Machine-learning estimates, not calculations

With ML-hybrid DFT (HSE06), we obtain for Nb_Zn-Be_Zn in zinc(II) selenide a binding energy for Be_Zn[0] + Nb_Zn[1-] → (Be_Zn-Nb_Zn)[1-] (positive = bound) of 0.05 eV.
Calculations on V_Hf-Mg_Hf in hafnium zirconate (space group Pc, No. 7) (ordered alloy) with ML-hybrid DFT (HSE06) yield a binding energy for neutral defects (positive = bound) of 1.62 eV.
With ML-predicted hybrid DFT (HSE06), we obtain for Cu on Si's site next to Sn on Hf's site in HfSiO4 (space group I41/amd) a binding energy for Cu_Si[0] + Sn_Hf[0] → (Cu_Si-Sn_Hf)[0] (positive = bound) of 0.35 eV.
With surrogate hybrid DFT (HSE06), we obtain for Cl_Si-Cl_C in 4H-carborundum (space group P6_3mc, No. 186) a binding energy for Cl_C[3+] + Cl_Si[1+] → (Cl_C-Cl_Si)[4+] (positive = bound) of 0.28 eV.
Calculations on Se on O's site next to Y on Al's site in α-Al2O3 (space group R-3c) with surrogate hybrid DFT (HSE06) yield a binding energy for Se_O[2+] + Y_Al[0] → (Se_O-Y_Al)[2+] (positive = bound) of 0.75 eV.
With surrogate hybrid DFT (HSE06), we obtain for Co_i-V_O in cubic scandium(III) oxide (space group Ia-3, No. 206) a binding energy for V_O[2+] + Co_i[3+] → (V_O-Co_i)[5+] (positive = bound) of -1.28 eV.
With ML-predicted hybrid DFT (HSE06), we obtain for N_i-C_N in gallium(III) nitride a binding energy for C_N[0] + N_i[2+] → (C_N-N_i)[2+] (positive = bound) of 3.02 eV.
Calculations on N_i-F_i in elemental silicon with surrogate hybrid DFT (HSE06) yield a binding energy for Fermi energy at mid-gap (positive = bound) of 1.86 eV.
Calculations on Li_Zn-Hf_Zn in indium gallium zinc oxide (space group P2/m, No. 10) (ordered alloy) with surrogate hybrid DFT (HSE06) yield a binding energy for neutral defects (positive = bound) of 3.29 eV.
Calculations on F_O-Cd_Hf in m-hafnium dioxide with ML-hybrid DFT (HSE06) yield a binding energy for Cd_Hf[2-] + F_O[1-] → (Cd_Hf-F_O)[3-] (positive = bound) of 0.79 eV.
Calculations on Ge_Sn-Ca_Sn in rutile stannic oxide (space group P4_2/mnm, No. 136) with estimated hybrid DFT (HSE06) yield a binding energy for Fermi energy at mid-gap (positive = bound) of 0.26 eV.
Calculations on La_i-Li_Al in rhombohedral perovskite lanthanum aluminum oxide with surrogate hybrid DFT (HSE06) yield a binding energy for Fermi energy at mid-gap (positive = bound) of 2.1 eV.
Calculations on F_O-Be_In in c-indium sesquioxide with estimated hybrid DFT (HSE06) yield a binding energy for Fermi level at the host's own trapped hole's level (positive = bound) of -0.24 eV.
With ML-estimated hybrid DFT (HSE06), we obtain for O_i-H_i in CuAu-I ordered GaInAs2 (ordered alloy) a binding energy for Fermi energy at the conduction band edge (positive = bound) of 0.37 eV.
Calculations on Zr_Mg-Na_Mg in magnesia with estimated hybrid DFT (HSE06) yield a binding energy for Fermi energy at the valence band edge (positive = bound) of 0.62 eV.
With surrogate hybrid DFT (HSE06), we obtain for Si_La-C_O in A-type lanthanum(III) oxide a binding energy for C_O[4+] + Si_La[1+] → (C_O-Si_La)[5+] (positive = bound) of 1.66 eV.
With surrogate hybrid DFT (HSE06), we obtain for Ga_Sn-As_Sn in α-stannous oxide (space group P4/nmm, No. 129) a binding energy for As_Sn[1+] + Ga_Sn[0] → (As_Sn-Ga_Sn)[1+] (positive = bound) of 0.15 eV.
Calculations on F_i-O_N in c-boron nitride with estimated hybrid DFT (HSE06) yield a binding energy for neutral defects (positive = bound) of 6.11 eV.
With ML-predicted hybrid DFT (HSE06), we obtain for C on F's site next to P on Ca's site in CaF2 (space group Fm-3m) a binding energy for C_F[1+] + P_Ca[1+] → (C_F-P_Ca)[2+] (positive = bound) of 3.53 eV.
With ML-hybrid DFT (HSE06), we obtain for Li_Al-In_Al in aluminium nitride a binding energy for neutral defects (positive = bound) of 0.08 eV.
Calculations on Ni_i-Si_Ga in gallium(III) arsenide with ML-hybrid DFT (HSE06) yield a binding energy for neutral defects (positive = bound) of 0.1 eV.
With surrogate hybrid DFT (HSE06), we obtain for As on In's site next to a vacancy of P in zinc-blende InP (space group F-43m) a binding energy for As_In[0] + V_P[1+] → (As_In-V_P)[1+] (positive = bound) of 1.25 eV.
Calculations on Ge_i-Zr_Ge in germanium with ML-predicted hybrid DFT (HSE06) yield a binding energy for Fermi energy at the valence band edge (positive = bound) of 0.73 eV.
With ML-hybrid DFT (HSE06), we obtain for Si on C's site next to Te on C's site in C (space group Fd-3m) a binding energy for neutral defects (positive = bound) of -0.88 eV.
Calculations on F_i-N_O in beta-gallia (space group C2/m, No. 12) with ML-predicted hybrid DFT (HSE06) yield a binding energy for N_O[0] + F_i[1-] → (N_O-F_i)[1-] (positive = bound) of 0.14 eV.
Calculations on Be_i-Mo_W in tungstenite (tungsten disulphide) (space group P6_3/mmc, No. 194) with ML-predicted hybrid DFT (HSE06) yield a binding energy for Mo_W[0] + Be_i[0] → (Mo_W-Be_i)[0] (positive = bound) of -0.04 eV.
Calculations on Li_i-Al_Zr in monoclinic zirconium oxide (space group P2_1/c, No. 14) with ML-hybrid DFT (HSE06) yield a binding energy for Al_Zr[1-] + Li_i[1+] → (Al_Zr-Li_i)[0] (positive = bound) of 1 eV.
Calculations on Si_i-Hf_Si in α-quartz silicon dioxide with estimated hybrid DFT (HSE06) yield a binding energy for Hf_Si[0] + Si_i[1+] → (Hf_Si-Si_i)[1+] (positive = bound) of 0.79 eV.
With surrogate hybrid DFT (HSE06), we obtain for Zr_Si-Sr_Si in beta-trisilicon tetranitride (space group P6_3/m, No. 176) a binding energy for Fermi energy at the conduction band edge (positive = bound) of -1.64 eV.
Calculations on Ga_Zn-Ga_O in zinc(II) oxide with ML-estimated hybrid DFT (HSE06) yield a binding energy for neutral defects (positive = bound) of 2.52 eV.
With estimated hybrid DFT (HSE06), we obtain for Li_i-Li_i in zinc-blende SiGe (space group F-43m, No. 216) (ordered alloy) a binding energy for Li_i[1+] + Li_i[1+] → (Li_i-Li_i)[2+] (positive = bound) of -0.27 eV.
With ML-hybrid DFT (HSE06), we obtain for La_Zn-Ag_Zn in zinc-blende ZnS (space group F-43m, No. 216) a binding energy for Ag_Zn[1-] + La_Zn[1+] → (Ag_Zn-La_Zn)[0] (positive = bound) of 0.44 eV.